Estimated by a model fitted to DFT

compound, symmetry, case, theory, remark, result
α-quartz SiO2, -, sulfur–zinc complex (SO–ZnSi), estimated hybrid DFT (HSE06), shallow levels aren't counted, ε(+/0) − Ev 2.26 eV
zinc-blende InP, F-43m, Ca on In's site next to Ca on In's site, ML-estimated hybrid DFT (HSE06), shallow levels aren't counted, ε(-/2-) − Ev 0.31 eV
wurtzite AlN, P63mc, C on N's site next to Zn on Al's site, ML-hybrid DFT (HSE06), shallow levels aren't counted, acceptor ionization energy (0/-) 1.46 eV
alpha-quartz GeO2, -, fluorine–tellurium complex (FO–TeO), ML-predicted hybrid DFT (HSE06), shallow levels aren't counted, ε(+/-) − Ev 4.06 eV
monoclinic Ga2O3, -, chlorine–fluorine complex (Cl_O–F_i), estimated hybrid DFT (HSE06), shallow levels aren't counted, ε(2+/+) − Ev 0.34 eV
CuAu-I ordered In0.5Ga0.5As, -, "nitrogen–vacancy complex (NAs–VIn), an ordered alloy", estimated hybrid DFT (HSE06), shallow levels aren't counted, ε(-/2-) − Ev 0.38 eV
cubic Y2O3, Ia-3, Al on Y's site next to interstitial Cl, ML-estimated hybrid DFT (HSE06), shallow levels aren't counted, ε(-/2-) − Ev 5.66 eV
monoclinic HfO2, -, carbon–sodium complex (C_i–Na_i), ML-estimated hybrid DFT (HSE06), shallow levels aren't counted, ε(5+/3+) − Ev 2.63 eV
zinc-blende SiGe, F-43m, "N on Ge's site next to interstitial F, an ordered alloy", estimated hybrid DFT (HSE06), shallow levels aren't counted, ε(0/2-) − Ev 1.08 eV
alpha-Al2O3, -, cadmium–hafnium complex (CdAl–HfAl), ML-hybrid DFT (HSE06), shallow levels aren't counted, ε(+/0) − Ev 0.56 eV
3C-SiC, -, sodium–nickel complex (Na_i–Ni_i), ML-hybrid DFT (HSE06), shallow levels aren't counted, ε(2+/+) − Ev 0.41 eV
ZnSe, -, niobium–copper complex (Nb_Zn–Cu_i), surrogate hybrid DFT (HSE06), shallow levels aren't counted, ε(2+/+) − Ev 1.45 eV
m-ZrO2, -, chlorine–copper complex (Cl_i–Cu_i), estimated hybrid DFT (HSE06), shallow levels aren't counted, ε(3+/2+) − Ev 1.93 eV
monoclinic ordered Hf0.5Zr0.5O2, "Pc, no. 7", "copper–titanium complex (CuHf–TiHf), an ordered alloy", ML-hybrid DFT (HSE06), shallow levels aren't counted, ε(4-/5-) − Ev 5.54 eV
hexagonal La2O3, -, aluminum–carbon complex (AlLa–CLa), ML-hybrid DFT (HSE06), shallow levels aren't counted, ε(3+/2+) − Ev 0.58 eV
GaAs, -, potassium–fluorine complex (K_Ga–F_i), ML-hybrid DFT (HSE06), shallow levels aren't counted, ε(+/-) − Ev 0.19 eV